## MnTiO4 [P2/c]
ML-r2SCAN+U results
MFA critical temperature Tc: 39 K

## Sc4CaC2Te [P-6m2]
ML-r2SCAN results
net magnetization: 0.019 μB per atom

## cubic scandium vanadium nitride (ScV3N4) [Pm-3m, cubic], neutral scandium vacancy defect (Va_Sc), Sc-rich
ML-r2SCAN results
unrelaxed formation energy E_f: 5.6 eV

## tetragonal anhydrous calcium sulfate (CaSO4) [I-4, tetragonal]
ML-r2SCAN shifted to the HSE06 gap results
n(E ⊥ c) at 589 nm: 1.52

## orthorhombic intermetallic Er5VZn4 [Pmm2, orthorhombic]
ML-r2SCAN results
σ_abs/V for a small spherical nanoparticle in water at λ = 700–1350 nm: 6.09 μm²/μm³

## Mg8PtSb2 [C2]
ML-r2SCAN results
optical reflectivity R at 650 nm: 55.2 %

## tetragonal B2 Ca1 Cu2 O6 [I-42m, tetragonal]
ML-HSE06 results
electronic polarizability volume: 12.2 Å³ per formula unit

## orthorhombic plutonium rhodium boride (PuRhB4) [Cmmm, orthorhombic]
ML-r2SCAN results
(ρλ)_max (worst transport axis): 48.9 ×10⁻¹⁶ Ω m²

## orthorhombic Ag2 H1 Te3 [Pnma, orthorhombic]
ML-r2SCAN results
cohesive energy of the solid: 2.45 eV/atom

## trigonal Cd1 O2 Se2 Sr2 Zn1 [P3m1, trigonal]
ML-r2SCAN shifted to the HSE06 gap results
refractive index n (λ = 589 nm): 2.29

## Nb3Se4 [P63/m]
ML-r2SCAN results
σ_abs/V for a small spherical nanoparticle in water at λ = 400–700 nm: 11.2 μm²/μm³

## YTa4Se8 [P-1]
ML-HSE06 results
predicted Eg^SOC: 0.09 eV